Estimates only: a machine-learned model predicted what each named method would give, and no value below is a calculation or measurement. Some random noise has been added.

Based on ML-estimated DFT-HSE06, the pairing energy (positive means attraction) for neutral pair from neutral constituents for a vacancy of Ca next to Cr on Ca's site in CaF2 (Fm-3m) is estimated at 6.89 eV.
If you need the segregation energy (negative when the best interface site is more stable than a site inside the semiconductor) for an extra iron atom between lattice sites located at the Ge (110)/Hf3Ge2 boundary (remark: an idealized interface), ML-estimated DFT-r2SCAN gives -2.60 eV.
The predicted dopant segregation energy for a substitutional indium atom at the Si (100) face beneath a layer of Si0.7Ge0.3O2 (remark: an idealized interface; a learned potential made the glass), using ML-estimated DFT-r2SCAN, is -0.84 eV.
Q: What is the ML-estimated DFT-HSE06 binding energy (neutral defects, positive means attraction) for a substitutional Nb dopant complexed with a substitutional Ge dopant in Si (elemental silicon)? A: about 0.18 eV.
We report the ML-estimated DFT-HSE06 interstitial trapping energy (energy before capture minus energy after, neutral charge states throughout) for diamond cubic silicon (Fd-3m) containing one carbon atom in an interstitial position attached to the vacancy-dopant cluster GaV as 6.0 eV.
